Predictions of a model fitted to DFT for known or invented materials:

We ran ML-r2SCAN meta-GGA on IrCuZn6 [Pmm2] and found that its v$_F$,rms is 7.81 ×10⁵ m/s. We ran ML-r2SCAN meta-GGA on Zr$_8$Sc$_5$Al$_5$CoPt [R-3m] and found that its θ$_D$ is 360 K. We ran ML-r2SCAN meta-GGA on Y8GaNiSb2Rh6 [C2/m] and found that its mean imaginary part of the interband dielectric function from 800 to 2500 nm is 33.3. We ran ML-r2SCAN shifted to the HSE06 gap on ZrF4 [I41/amd] and found that its ordinary refractive index at 589 nm is 1.60. We ran ML-r2SCAN meta-GGA on Ti(P$_2$S$_6$)$_2$ [I4$_1$/a] and found that its vib. free energy (1000 K) is -302 meV per atom. When Ag5Sr2Bi [I4/mcm] is calculated with ML-r2SCAN meta-GGA, the v$_F$,rms is 5.46 ×10⁵ m/s. We ran ML-r2SCAN+rVV10 on W(110)/Bi$_2$O$_3$(010) (remark: this method failed a lab check) and found that its work of adhesion (limited to the metal's work of cohesion) is 1.75 J/m². We ran ML-r2SCAN meta-GGA on Sc$_2$AgCd$_3$ [R-3m] and found that its average volume per atom is 20.9 A^3/atom. When ZnPd$_2$Pt$_9$ [P4/mmm] is calculated with ML-r2SCAN meta-GGA, the ρ$_{0λ}$ along the best axis is 6.9 ×10⁻¹⁶ Ω m². We ran ML-r2SCAN meta-GGA on YCuSbS [P4/nmm] and found that its reflectivity (633 nm) is 37.1 %. We ran ML-r2SCAN meta-GGA on Sr2RhIrIn4 [Amm2] and found that its reflectivity (633 nm) is 54.7 %. When Y4Cu5Zn3 [Pm] is calculated with ML-r2SCAN meta-GGA, the ρ$_{0λ}$ along the best axis is 11.7 ×10⁻¹⁶ Ω m².